Q: What does ML-r2SCAN with hybrid band edges give for the amorphous Al₀.₇B₀.₃N/Si interface (remark: a learned potential made the glass; this method failed a lab check)?
A: The electron barrier from the semiconductor into the insulator is 1.3 eV.

Q: What does ML-r2SCAN+U give for BaCuF₆Li in P312, #149 (absolute temperature 300 K)?
A: The isotopically pure lattice thermal conductivity is 1.7 W m⁻¹ K⁻¹.